According to ML-r2SCAN+rVV10, monolayer Bi2Se3 on ZrSiTe has an unrelaxed work of adhesion of 0.3 J/m2.
At the ML-DFT (r2SCAN) level, Zr3Ga2 on a diamond(111) substrate shows an interfacial energy σ of 2.8 J/m2.